Learned estimates of DFT results for real and hypothetical materials (not simulated directly)

Within ML-r2SCAN meta-GGA, Hg-doped Au at 850 K is found to have a Gibbs free energy of grain boundary segregation of -0.3 eV.
Te-doped Cu at 500 K was studied in ML-r2SCAN meta-GGA, where its Gibbs free energy of grain boundary segregation equals -1.0 eV.